Rough figures, taken from calculations and perturbed at random

Q: What does approximate HSE06 give for C on O's site next to Cl on O's site in alpha-Al2O3 (remark: C_O–Cl_O(+7) has rearranged away from the named sites; C_O–Cl_O(+7) may not be converged; the host may rearrange around C_O–Cl_O(+7); C_O(+6) may not be converged)?
A: The binding energy (Fermi level at the valence band's top) is -2.21 eV.

Task: estimate the approximate r2SCAN result for migration of interstitial Pd in SiGe (space group F-43m) (ordered zinc-blende, charge 0).
Answer: migration barrier (in all three dimensions) 0.21 eV

Q: What does approximate HSE06 give for a vacancy left by a missing Si atom in the first coordination shell of one H atom in an interstitial position in β-Si3N4 (remark: the host may rearrange around v_Si–H_i(0); v_Si can rearrange into a lower defect)?
A: The binding energy of the neutral pair is 5.57 eV.

Q: What does approximate r2SCAN give for Mg(i) in the +2 charge state in Hf0.5Zr0.5O2 in hafnia's polar orthorhombic form, with Hf and Zr in alternate (001) planes?
A: The activation energy for migration (along [1 0 0]) is 2.37 eV.

Task: estimate the approximate HSE06 result for Li on Be's site next to interstitial H in bromellite (BeO).
Answer: neutral complex dissociation energy 6.55 eV

Task: estimate the approximate HSE06 result for a Mg_In substitution next to a vacant In site in zinc-blende InP (remark: Mg_In–v_In(0) can rearrange into a lower defect; the host may rearrange around Mg_In–v_In(0); Mg_In–v_In can rearrange into a lower defect).
Answer: transition level below conduction band (0/-3) 0.17 eV

Q: What does approximate HSE06 give for the oxygen vacancy beside substitutional nitrogen on the oxygen sublattice in orthorhombic Si2N2O?
A: The distance of the +2/+1 level below the conduction band is 5.41 eV.

Task: estimate the approximate r2SCAN result for Ca on interstitial sites, q = +2 in Sc2O3 (bixbyite).
Answer: energy barrier for diffusion (excluding formation) (in all three dimensions) 2.63 eV

Task: estimate the approximate HSE06 result for O vacancy in zircon, ZrSiO4.
Answer: 0/-1 level, VBM-referenced 5.97 eV

Q: What does approximate HSE06 give for the N_O-Sc_Mg complex in rock-salt MgO?
A: The energy lowering upon pairing, N_O(+1) + Sc_Mg(+1) → N_O–Sc_Mg(+2) is -0.29 eV.

Task: estimate the approximate HSE06 result for Al substituting for Ti paired with Ga substituting for Ti in rutile TiO2 (space group P42/mnm) (remark: sensitive to the host's soft mode; the host may rearrange around Al_Ti–Ga_Ti(+1)).
Answer: distance of the +1/0 level below the conduction band 2.91 eV

Task: estimate the approximate HSE06 result for the N_O-Nb_Zr pair in baddeleyite (ZrO2).
Answer: fixed-charge binding energy (q = +3) -0.42 eV

Task: estimate the approximate HSE06 result for W migration by the interstitial mechanism in HfSiO4 (space group I41/amd) (zircon-type, charge +2, unpaired electrons: 2).
Answer: activation energy for migration (along [0 0 1]) 0.97 eV

Q: What does approximate HSE06 give for S on the N site next to a vacant B site in BN (space group F-43m) (remark: S_N–v_B(0) has rearranged away from the named sites)?
A: The CBM-referenced depth of ε(0/-1) is 3.16 eV.

Q: What does approximate HSE06 give for the Zn_In-F_i complex in bixbyite In2O3 (remark: Zn_In–F_i can rearrange into a lower defect)?
A: The ε(-1/-2) − E_V is 1.52 eV.

Q: What does approximate HSE06 give for a complex of substitutional Sb on the Si sublattice and interstitial C in diamond cubic Si (space group Fd-3m)?
A: The energy released by the reaction Sb_Si(+1) + C_i(0) → Sb_Si–C_i(+1) is 0.37 eV.